Rough figures, taken from calculations and perturbed at random

Within approximate HSE06, Pt on Si's site next to interstitial Li in diamond cubic Si (space group Fd-3m) is found to have a pair binding energy for a Fermi level at the conduction band's bottom of 1.07 eV. Substitutional Ti on the Si site next to the Si vacancy in 4H-SiC (space group P63mc) was studied in approximate HSE06 (remark: Ti_Si–v_Si(-4) may not be converged; Ti_Si–v_Si can rearrange into a lower defect; v_Si can rearrange into a lower defect), where its binding energy (positive if they attract) (Ti_Si(-1) + v_Si(-3) → Ti_Si–v_Si(-4)) equals 0.58 eV.